Surrogate-model predictions

4H-SiC, vacancy-mediated Au diffusion on the C sublattice, charge state -1 | ML-estimated hybrid DFT (HSE06) | migration barrier 4.74 eV
monoclinic ZrO$_2$, Na interstitial migration, charge state +1 | ML-predicted DFT (r2SCAN) | migration barrier 2.32 eV